# Values estimated by a neural network for materials that may not exist (not calculations)

the Mg(0001)–W2B(101) interface was studied in ML-r²SCAN+rVV10 (remark: this method failed a lab check), where its work of separation equals 2.88 J/m².
Within ML-r²SCAN+rVV10 with HSE06 band edges, Se_Si in Ba2SiSe4 in P21/m (in the growth that favours it most) (remark: further charges may be stable) is found to have a formation energy with Fermi level in mid gap of 1.25 eV.